Learned estimates of DFT results (not calculations).

## amorphous Ge–Te–S (43 at.% Ge, 42 at.% Te and 15 at.% S)
ML-r2SCAN+rVV10 results
remark: a learned potential made the glass
density ρ: 4.98 g/cm³

## amorphous Si-Al-O-N (cation ratio Si:Al = 70:30, N/(N+O) = 0.2)
ML-r2SCAN+rVV10 results
remark: a learned potential made the glass
density ρ: 2.63 g/cm³

## amorphous W–P (76 at.% W and 24 at.% P)
ML-r²SCAN results
remark: a learned potential made the glass
density ρ: 15.86 g/cm³

## amorphous Si94Mo6 oxide
ML-r2SCAN+rVV10 results
remark: a learned potential made the glass
density ρ: 2.39 g/cm³

## amorphous Ga–In–As–Te (19 at.% Ga, 12 at.% In, 54 at.% As and 15 at.% Te)
ML-r2SCAN+rVV10 results
remark: a learned potential made the glass
density ρ: 5.44 g/cm³

## amorphous SiKMgOx (Si:K:Mg = 46:34:20)
ML-r2SCAN+rVV10 results
remark: a learned potential made the glass
density ρ: 2.42 g/cm³

## amorphous In-Zn-Ga-O (cation ratio In:Zn:Ga = 59:31:10)
ML-r2SCAN+rVV10 results
remark: a learned potential made the glass
density ρ: 6.42 g/cm³

## amorphous SnSiMgOx (Sn:Si:Mg = 72:16:12)
ML-r2SCAN+rVV10 results
remark: a learned potential made the glass
density ρ: 5.62 g/cm³

## amorphous Co–Zr–Ta–Mo (61 at.% Co, 19 at.% Zr, 10 at.% Ta and 10 at.% Mo)
ML-r²SCAN results
remark: a learned potential made the glass
density ρ: 9.56 g/cm³

## amorphous AlZnOx (Al:Zn = 52:48)
ML-r2SCAN+rVV10 results
remark: a learned potential made the glass
density ρ: 4.09 g/cm³

## amorphous Co–Fe–P (77 at.% Co, 17 at.% Fe and 6 at.% P)
ML-r²SCAN results
remark: a learned potential made the glass
density ρ: 8.43 g/cm³

## amorphous NbZrBiOx (Nb:Zr:Bi = 67:18:15)
ML-r2SCAN+rVV10 results
remark: a learned potential made the glass
density ρ: 5.16 g/cm³

## amorphous Ge–Si–Se (26 at.% Ge, 26 at.% Si and 48 at.% Se)
ML-r2SCAN+rVV10 results
remark: a learned potential made the glass
density ρ: 3.92 g/cm³

## amorphous As–Sb–Se (26 at.% As, 4 at.% Sb and 70 at.% Se)
ML-r2SCAN+rVV10 results
remark: a learned potential made the glass
density ρ: 4.46 g/cm³

## amorphous Ca–Se (26 at.% Ca and 74 at.% Se)
ML-r2SCAN+rVV10 results
remark: a learned potential made the glass
density ρ: 4.09 g/cm³

## amorphous As10Ge10Te80
ML-r2SCAN+rVV10 results
remark: a learned potential made the glass
density ρ: 5.51 g/cm³

## amorphous Fe46B30Hf24
ML-r²SCAN results
remark: a learned potential made the glass
density ρ: 9.93 g/cm³

## amorphous aluminum lanthanum oxide (Al0.82La0.18O1.5)
ML-r2SCAN+rVV10 results
remark: a learned potential made the glass
density ρ: 3.90 g/cm³

## amorphous Co–Ta–P (70 at.% Co, 7 at.% Ta and 23 at.% P)
ML-r²SCAN results
remark: a learned potential made the glass
density ρ: 9.00 g/cm³

## amorphous TaLuOx (Ta:Lu = 73:27)
ML-r2SCAN+rVV10 results
remark: a learned potential made the glass
density ρ: 8.10 g/cm³

## amorphous Ge22Te45Se33
ML-r2SCAN+rVV10 results
remark: a learned potential made the glass
density ρ: 4.92 g/cm³

## amorphous BSiOx (B:Si = 58:42)
ML-r2SCAN+rVV10 results
remark: a learned potential made the glass
density ρ: 2.05 g/cm³

## amorphous B44Si40Sn16 oxide
ML-r2SCAN+rVV10 results
remark: a learned potential made the glass
density ρ: 2.74 g/cm³

## amorphous SiBaOx (Si:Ba = 56:44)
ML-r2SCAN+rVV10 results
remark: a learned potential made the glass
density ρ: 4.05 g/cm³

## amorphous SnMgOx (Sn:Mg = 53:47)
ML-r2SCAN+rVV10 results
remark: a learned potential made the glass
density ρ: 5.36 g/cm³

## amorphous Si–As–Sb–Se (13 at.% Si, 17 at.% As, 24 at.% Sb and 46 at.% Se)
ML-r2SCAN+rVV10 results
remark: a learned potential made the glass
density ρ: 4.53 g/cm³

## amorphous Zr–Ca (79 at.% Zr and 21 at.% Ca)
ML-r²SCAN results
remark: a learned potential made the glass
density ρ: 5.02 g/cm³

## amorphous TaZrMgOx (Ta:Zr:Mg = 54:35:11)
ML-r2SCAN+rVV10 results
remark: a learned potential made the glass
density ρ: 6.79 g/cm³

## amorphous Mo–Y–Ni–W (71 at.% Mo, 14 at.% Y, 11 at.% Ni and 4 at.% W)
ML-r²SCAN results
remark: a learned potential made the glass
density ρ: 9.06 g/cm³

## amorphous Si-B-La-O-N (cation ratio Si:B:La = 63:30:7, N/(N+O) = 0.13)
ML-r2SCAN+rVV10 results
remark: a learned potential made the glass
density ρ: 2.57 g/cm³

## amorphous SiZnBOx (Si:Zn:B = 60:24:16)
ML-r2SCAN+rVV10 results
remark: a learned potential made the glass
density ρ: 2.71 g/cm³

## amorphous Co–Ta–B (68 at.% Co, 20 at.% Ta and 12 at.% B)
ML-r²SCAN results
remark: a learned potential made the glass
density ρ: 11.23 g/cm³